formula & theory & W$_{ad}$ (unrelaxed) [J/m^2] \\
\hline
Bi$_2$Se$_3$ monolayer on a RhTe$_2$ electrode & ML-r2SCAN+rVV10 & 0.30 \\